Learned estimates of DFT results for materials that may not exist (not simulated directly):

Crystal & Functional & Remark & Result \\
\hline
melt-quenched amorphous B$_2$O$_3$-SiO$_2$-GeO$_2$ (37 mol% B$_2$O$_3$ and 17.8 mol% GeO$_2$, balance SiO$_2$) & ML-r2SCAN & a learned potential made the glass & static k value 3.81 \\
GaAs–ZnSeTe (Te fraction 0.6875) heterointerface, pseudomorphic on InP(001) & ML-HSE06 + SOC & this method failed a lab check & conduction-band edge of ZnSe$_{0.3125}$Te$_{0.6875}$ above that of GaAs 0.78 eV \\
Mg$_2$NF(101)/GaSb(110) stack & ML-r2SCAN+rVV10 with HSE06 band edges & - & valence-band edge of Mg$_2$NF above that of GaSb -1.56 eV \\
Cu(111) in contact with BaF$_2$(110) & ML-r2SCAN+rVV10 & this method failed a lab check & work of separation W$_{sep}$ 0.38 J/m^2 \\